Machine-learning estimates, not calculations

Al<sub>2</sub>O<sub>3</sub>(01−12) (corundum type) covered by Ti(0001) was studied in ML-predicted r2SCAN+rVV10 (remark: this method failed a lab check: a work of adhesion's change between two substrates), where its work of separation equals 2.55 J/m².
Within ML-predicted r2SCAN+rVV10, P4<sub>2</sub>/mnm MgSb<sub>2</sub>O<sub>6</sub>(100) covered by Imm2 SrSi<sub>6</sub>N<sub>8</sub>(100) is found to have a work of separation of 3.36 J/m².
Within ML-predicted r2SCAN+rVV10, Pbam Pb<sub>3</sub>O<sub>4</sub>(110) covered by P6/mmm MgB<sub>2</sub>(10-10) (remark: this method failed a lab check: work of separation) is found to have a work of separation of 2.58 J/m².
Within ML-predicted r2SCAN+rVV10, Fm-3m BaO(100) on Pm-3m CsPbF3(100) is found to have a work of separation of 0.41 J/m².
Within ML-predicted r2SCAN+rVV10, Pmmn Cu<sub>3</sub>Al(021) covered by Immm V<sub>3</sub>B<sub>4</sub>(112) is found to have a work of separation of 3.15 J/m².
Cmcm Hf<sub>3</sub>AlN(010) covered by Fm-3m Ir(100) was studied in ML-predicted r2SCAN+rVV10, where its work of separation equals 6.47 J/m².
Within ML-predicted r2SCAN+rVV10, P63/mmc Mg(0001) on Fm-3m K2SiF6(110) (remark: this method failed a lab check: work of separation) is found to have a work of separation of 0.24 J/m².
P6/mmm YCu<sub>5</sub>(0001) covered by Pm-3m TiRe(110) was studied in ML-predicted r2SCAN+rVV10, where its work of separation equals 3.94 J/m².
Within ML-predicted r2SCAN+rVV10, P6<sub>3</sub>/mmc MnAs(10-10) covered by P6<sub>3</sub>/mmc Os(0001) is found to have a work of separation of 2.99 J/m².
I-42m V<sub>3</sub>S(110) covered by Pm-3n Nb<sub>3</sub>Te(110) was studied in ML-predicted r2SCAN+rVV10, where its work of separation equals 4.14 J/m².
Within ML-predicted r2SCAN+rVV10, R-3m LaCuO<sub>2</sub>(11-20) covered by Cmcm Y<sub>3</sub>Ge<sub>4</sub>(001) (remark: this method failed a lab check: work of separation) is found to have a work of separation of 1.26 J/m².
Fm-3m YB12(110) on Fd-3m TiW(110) [bcc (110)] was studied in ML-predicted r2SCAN+rVV10, where its work of separation equals 5.48 J/m².
P6/mmm ScB<sub>2</sub>(0001) covered by R-3m Y<sub>2</sub>C(0001) was studied in ML-predicted r2SCAN+rVV10, where its work of separation equals 4.59 J/m².
Fd-3m SrPd<sub>2</sub>(111) covered by Fm-3m DyH<sub>2</sub>(111) was studied in ML-predicted r2SCAN+rVV10, where its work of separation equals 1.6 J/m².
P63/mmc Ti3Al(0001) on P21 HfZrO4(102) [ferroelectric hafnia (210)] was studied in ML-predicted r2SCAN+rVV10 (remark: this method failed a lab check: work of separation), where its work of separation equals 2.21 J/m².
P4<sub>2</sub>/mnm GeO<sub>2</sub>(100) covered by P6/mmm VB<sub>2</sub>(10-11) was studied in ML-predicted r2SCAN+rVV10 (remark: this method failed a lab check: work of separation), where its work of separation equals 1.25 J/m².